Output of a DFT surrogate for real and hypothetical materials (not simulated directly):

Formula; Theory; Unrelaxed work of adhesion [J m-2]
ML MoS₂ contacted by AuAl₂(111); ML-r²SCAN+rVV10; 0.72
monolayer TiS3 on NbN(100); ML-r²SCAN+rVV10; 2.42
monolayer ZrSe2 on TiN(100); ML-r²SCAN+rVV10; 1.00
monolayer GaSe on Ta2Se; ML-r²SCAN+rVV10; 0.28